# Machine-learning estimates (not calculations)

formula & symmetry & case & theory & remark & result \\
\hline
cubic InAs (110)/antiperovskite K$_{3}$AuO (100) interface, fit 2 & - & - & ML-r²SCAN+rVV10 & this method failed a lab check & W$_{sep}$ 0.72 J m⁻² \\
amorphous HfO$_{2}$ covered by Hf$_{3}$Ni, with 4.5 O/nm² at the interface & - & - & ML-r2SCAN & a learned potential made the glass & ideal work of separation with unrelaxed surfaces 3.78 J m⁻² \\
monoclinic Ba$_{2}$Ca(BO$_{3}$)$_{2}$ & No. 12 & N substitutional on O & ML-HSE06 & further charges may be stable & (+1/0) defect level above the top of the valence band 0.87 eV \\
tetragonal CaAu$_{8}$Zn$_{4}$ & No. 139 & - & ML-HSE06 & - & estimated band gap 0.00 eV \\
Al(N3)3 & I-4 & Al vacancy, in the growth that favours it most & ML-r²SCAN with HSE06 band edges & further charges may be stable & defect formation energy E^f for a mid-gap Fermi level 3.18 eV \\
a-Si$_{0.83}$Zr$_{0.09}$B$_{0.08}$O$_{1.524}$N$_{0.29}$ & - & - & ML-r²SCAN with HSE06's shift & a learned potential made the glass; this method failed a lab check & estimated Tauc gap 4.95 eV \\
TaCoAs & P-62m & Co migration by the interstitial mechanism, path: the easiest & ML-r²SCAN+rVV10 on a learned potential's paths & - & migration energy ΔE$_{m}$ 1.05 eV \\
hexagonal ScMg$_{3}$GaGe & No. 187 & - & ML-r2SCAN & - & ΔE$_{f}$ -0.33 eV atom⁻¹ \\
hexagonal BaBeGeO$_{4}$ & No. 173 & paired Ge-on-Ba and Ba-on-Ge antisites, charge: 0 & ML-r2SCAN & - & formation energy of a close antisite pair 5.72 eV \\
ML BiOBr/As (01$\bar{1}$2) & - & - & ML-r²SCAN+rVV10 with HSE06 band edges & this method failed a lab check & φ$_{Bn}$ -0.21 eV \\
Ge$_{0.53125}$Si$_{0.46875}$/Sn$_{0.0625}$Ge$_{0.9375}$ heterostructure, strained to Ge (110) & - & - & ML-HSE06 + SOC & this method failed a lab check & conduction band offset of Ge$_{0.9375}$Sn$_{0.0625}$ with respect to Si$_{0.46875}$Ge$_{0.53125}$ 0.04 eV \\
trigonal MnCo$_{6}$Ni$_{6}$W$_{3}$ & No. 147 & - & ML-r2SCAN & - & plasma frequency ω$_{p}$ 2.39 eV \\
trigonal ordered La$_{2}$Ta$_{2}$Br$_{1.2}$Cl$_{0.8}$O$_{7}$ & No. 156 & - & ML-r2SCAN & - & ΔE$_{f}$ -3.20 eV atom⁻¹ \\
Rb2Mg2InAg7Se4S4 & P-1 & - & ML-r2SCAN & - & hole effective mass 1.17 mₑ \\
InP$_{0.4375}$As$_{0.5625}$/GaAs$_{0.3125}$P$_{0.4375}$Sb$_{0.25}$ heterostructure, strained to InP (001) & - & - & ML-HSE06 + SOC & this method failed a lab check & valence band offset of InAs$_{0.5625}$P$_{0.4375}$ with respect to GaAs$_{0.3125}$P$_{0.4375}$Sb$_{0.25}$ -0.33 eV \\
rhombohedral PuSc$_{3}$Tl$_{4}$TeS$_{7}$ & No. 166 & - & ML-r²SCAN+rVV10 & - & ΔE$_{f}$ -1.51 eV atom⁻¹ \\
triclinic Ca$_{2}$Fe$_{2}$TaN$_{5}$ & No. 1 & - & ML-r2SCAN & - & shear modulus 47.5 GPa \\
orthorhombic KIrPtSiAs & No. 44 & (001) surface plane & an ML model of the study of adsorption in HSE06+D4 (starting from r²SCAN's structures) & - & energy of adsorption of hydrogen from D4-corrected HSE06 0.12 eV \\
hexagonal titanium & No. 194 & dilute Mo impurity & ML-r2SCAN & - & heat of solution with respect to the pure elemental solute 0.59 eV \\
Al0.375Ga0.625N/In0.25Al0.5625Ga0.1875N on AlN(0001) & - & - & ML-HSE06 + SOC & this method failed a lab check & valence band offset of Al$_{0.375}$Ga$_{0.625}$N with respect to In$_{0.25}$Al$_{0.5625}$Ga$_{0.1875}$N -0.29 eV \\
ZrNiAl-type ErAgSn & - & - & ML-HSE06 & 4f levels left out & estimated band gap 0.00 eV \\
Na3FeO3 & P-1 & - & ML-r²SCAN+U and HSE06 & - & optical permittivity ε$_{opt}$ 2.89 \\
a-Zr$_{0.52}$W$_{0.41}$Sc$_{0.07}$O$_{1.727}$N$_{0.432}$ & - & - & ML-r²SCAN+rVV10 & a learned potential made the glass & Young modulus 105 GPa \\
Pb2AsAt & R-3m & (11-23) surface & an ML model of the study of adsorption in HSE06+D4 (starting from r²SCAN+rVV10's structures) & - & energy of adsorption of hydrogen from D4-corrected HSE06 0.47 eV \\
orthorhombic BaTe$_{2}$O$_{7}$ & No. 19 & Ba vacancy & ML-r²SCAN with HSE06 band edges & further charges may be stable & (+1/0) defect level above the top of the valence band 1.13 eV \\
amorphous Sb20Si7Te70Se3 & - & - & ML-r²SCAN+rVV10 & a learned potential made the glass & Young modulus 19.5 GPa \\
orthorhombic Na$_{8}$Mg$_{3}$Mn$_{3}$Cr$_{2}$S$_{16}$ & No. 25 & - & ML-r2SCAN & - & CBM effective mass 3.8 mₑ \\
Hf$_{5}$Ge$_{3}$/ZnO (0001) & - & - & ML-r²SCAN with HSE06 band edges & this method failed a lab check & φ$_{Bn}$ -0.78 eV \\
ML phosphorene/Sn (100) & - & - & ML-r²SCAN+rVV10 with HSE06 band edges & this method failed a lab check & φ$_{Bn}$ 0.45 eV \\
tetragonal Na$_{4}$Ag$_{2}$GeCl$_{8}$ & No. 139 & neutral Ag vacancy, Ag-rich conditions & ML-r²SCAN+rVV10 & - & ΔE$_{f}$ 0.16 eV \\
monoclinic PtGe$_{15}$O$_{32}$ & No. 5 & (100) surface plane & ML-RPBE & - & DFT-RPBE adsorption energy E$_{ads}$ of O 3.22 eV \\
amorphous Al$_{0.5}$Si$_{0.5}$N$_{1.17}$/Si interface & - & - & ML-r²SCAN with hybrid band edges & a learned potential made the glass; this method failed a lab check & conduction band offset (Al$_{0.5}$Si$_{0.5}$N$_{1.17}$ minus Si) 1.26 eV \\